Estimated by a model fitted to DFT

Crystal & Functional & Remark & Work of separation [J/m²] \\
\hline
Pm$\bar{3}$m TbMg (110)/Pm$\bar{3}$m YPt$_{3}$ (100) interface & surrogate r²SCAN+rVV10 & - & 4.14 \\
Pm$\bar{3}$m BaNbO$_{3}$ (100)/Fm$\bar{3}$m nickel (100) interface & surrogate r²SCAN+rVV10 & - & 2.9 \\
Cmcm titanium disilicide (010)/R$\bar{3}$ manganese titanate (10$\bar{1}$4) interface & surrogate r²SCAN+rVV10 & this method failed a lab check: work of separation & 1.8 \\
R$\bar{3}$m NaErS$_{2}$ (0001)/Pmn2$_{1}$ Cu$_{2}$HgSiSe$_{4}$ (010) interface & surrogate r²SCAN+rVV10 & - & 0.34 \\